Estimated by a model fitted to DFT

{"formula": "alpha-germanium", "case": "vacancy-Cr pair (Va(Ge)–Cr(i))", "xc": "ML-estimated HSE", "remark": "shallow levels aren't counted", "transition level below conduction band (0/-1) [eV]": 0.57}
{"formula": "monoclinic ZrO2", "sg": "P21/c", "case": "Ga on Zr's site next to interstitial Ni", "xc": "surrogate HSE", "remark": "shallow levels aren't counted", "transition level above valence band (+3/+2) [eV]": 0.27}
{"formula": "wurtzite gallium mononitride", "sg": "P63mc, #186", "case": "Sr-O pair (Sr(Ga)–O(i))", "xc": "surrogate HSE", "remark": "shallow levels aren't counted", "transition level below conduction band (-1/-3) [eV]": 0.25}
{"formula": "diamond cubic Si", "sg": "Fd-3m", "case": "interstitial Ni next to interstitial vanadium (V, which isn't a vacancy)", "xc": "surrogate HSE", "binding energy (positive if they attract) (Fermi level at mid-gap) [eV]": 0.33}
{"formula": "InGaZnO4", "sg": "P2/m", "case": "Ag on In's site next to P on In's site, an ordered alloy", "xc": "estimated HSE", "remark": "shallow levels aren't counted", "transition level above valence band (+1/0) [eV]": 0.92}
{"formula": "c-indium sesquioxide", "case": "Y-O pair (Y(In)–O(i))", "xc": "surrogate HSE", "binding energy (positive if they attract) (Y_In(0) + O_i(+2) → Y_In–O_i(+2)) [eV]": 0.44}
{"formula": "β-gallia", "case": "C-Fe pair (C(Ga)–Fe(i))", "xc": "ML-estimated HSE", "binding energy (positive if they attract) (C_Ga(+1) + Fe_i(+2) → C_Ga–Fe_i(+3)) [eV]": 0.41}
{"formula": "4H-SiC", "sg": "P63mc", "case": "vanadium (V, which isn't a vacancy) on Si's site next to interstitial Ni", "xc": "estimated HSE", "remark": "shallow levels aren't counted", "transition level above valence band (+2/+1) [eV]": 0.31}
{"formula": "InP", "sg": "F-43m", "case": "S migration by the vacancy mechanism, zinc-blende, on P's site, paired with a vacancy of P, charge -2", "xc": "surrogate HSE", "migration barrier [eV]": 2.42}
{"formula": "monoclinic HfO2", "sg": "P21/c", "case": "Sc on Hf's site next to Ta on Hf's site", "xc": "ML-HSE", "remark": "shallow levels aren't counted", "transition level above valence band (0/-1) [eV]": 4.79}
{"formula": "zinc-blende SiGe", "sg": "F-43m", "case": "Br on Ge's site next to Si on Ge's site, an ordered alloy", "xc": "ML-estimated HSE", "remark": "shallow levels aren't counted", "transition level above valence band (+1/0) [eV]": 0.96}
{"formula": "monoclinic ordered Hf0.5Zr0.5O2", "sg": "Pc, #7", "case": "Be-Sr pair (Be(Hf)–Sr(Zr)), an ordered alloy", "xc": "ML-predicted HSE", "binding energy (positive if they attract) (between neutral defects) [eV]": 2.14}